Surrogate-model predictions

[ML-r2SCAN] elemental silicon (Si), interstitial titanium diffusion, q=-1: migration barrier = 1.83 eV
[ML-predicted HSE06] aluminium arsenide (AlAs), interstitial cobalt diffusion, q=0: migration barrier = 0.44 eV
[ML-estimated HSE06] wurtzite beryllium monoxide, vacancy-assisted diffusion of substitutional sulfur on oxygen sites, q=+2: migration barrier = 2.59 eV
[ML-HSE06] bulk 2H-tungsten(IV) selenide, interstitial ruthenium diffusion, q=+1: migration barrier = 1.36 eV
[ML-r2SCAN] fluorite-type nickel disilicide, vacancy-assisted diffusion of substitutional calcium on nickel sites: migration barrier = 3.34 eV
[estimated r2SCAN] Ir (Fm-3m), S migration by the vacancy mechanism, fcc, on Ir's site, paired with a vacancy of Ir: migration barrier = 1.68 eV
[surrogate HSE06] C (Fd-3m), Si migration by the vacancy mechanism, diamond-cubic, on C's site, paired with a vacancy of C, charge 0: migration barrier = 8.35 eV
[ML-r2SCAN] nickel (Ni), vacancy-assisted diffusion of substitutional oxygen on nickel sites: migration barrier = 1 eV